# Machine-learning estimates for known or invented materials (not simulated directly)

compound & symmetry & case & theory & remark & result \\
\hline
Cu2CdGe4S10 & I-42d & - & ML-r²SCAN & without LO-TO splitting & ω$_{max}$(Γ) 418 cm-1 \\
pyrite CoS$_2$(100)/orthorhombic Sr$_2$Nb$_2$O$_7$(010) Schottky contact & - & - & ML-r2SCAN+rVV10 with HSE06 band edges & this method failed a lab check & barrier height Φ$_{Bn}$ 0.99 eV \\
PuNi3-type YNi$_3$ & - & V$_{Ni}^{0}$ defect, Ni-rich conditions & ML-r²SCAN & - & E$_{form}$ 1.20 eV \\
TlLiSe$_3$ & #14 & - & ML-r2SCAN+rVV10 & - & shear modulus of elasticity 9.7 GPa \\
CaTiO3/Ba0.5Pb0.5SnO3 on Ba0.5Ca0.5HfO3(001) & - & - & an ML model of a dielectric-dependent hybrid + spin-orbit coupling & this method failed a lab check & valence band discontinuity ΔE$_v$ (positive if higher in CaTiO$_3$) 0.27 eV \\
Cs10Se5I8Br12Cl10 & P4mm & - & ML-r2SCAN and r2SCAN+rVV10 & - & static k value 9.4 \\
Na$_2$ScSb$_2$As$_7$S$_{18}$ & #4 & - & ML-r²SCAN & - & shear modulus of elasticity 9.8 GPa \\
Y$_2$AgZn$_4$Ga$_3$ & #115 & - & ML-r²SCAN & - & plasma energy 5.19 eV \\
Ra$_2$BaWO$_6$ & #225 & (3 1 1) slab & ML-r²SCAN & - & VBM depth below vacuum 4.07 eV \\
amorphous Te77Al23 oxynitride with 34% N & - & - & ML-r2SCAN+rVV10 & a learned potential made the glass & Young's modulus of elasticity 57 GPa \\
Sb(0001) on Si2N2O(010) (sinoite structure) & - & - & ML-r2SCAN+rVV10 with HSE06 band edges & - & barrier height Φ$_{Bn}$ 4.15 eV \\
55P$_2$O$_5$·45Y$_2$O$_3$ glass & - & - & ML-r2SCAN+rVV10 & a learned potential made the glass & volumetric mass density 3.80 g cm⁻³ \\